{"formula": "cubic Na8GeSb4", "sg": "#227", "xc": "ML-r²SCAN+rVV10", "remark": "without LO-TO splitting", "top optical phonon [cm⁻¹]": 217}